Estimates for ideal, clean interfaces

Q: What does estimated r2SCAN+rVV10 give for P63/mmc Re(10-10) on Pm-3m VRh3(110)?
A: The work of separation is 5.06 J/m².

Task: estimate the estimated r2SCAN+rVV10 result for the platinum(100)/Zr$_3$Al$_3$C$_5$(0001) interface.
Answer: work of separation 4.82 J/m²

Task: estimate the estimated r2SCAN+rVV10 result for Fd-3m SrPd2(111) on Pbcm PbO(100) (remark: this method failed a lab check: work of separation).
Answer: work of separation 0.88 J/m²

Q: What does estimated r2SCAN+rVV10 give for the silver(111)/barium bromide (001) interface (remark: this method failed a lab check: work of separation)?
A: The work of separation is 0.49 J/m².